Rough figures, taken from calculations and perturbed at random

We ran approximate HSE06 on N on O's site next to N on O's site in argutite (GeO2) and found that its charge transition level (+3/+2) below the conduction band minimum is 2.83 eV.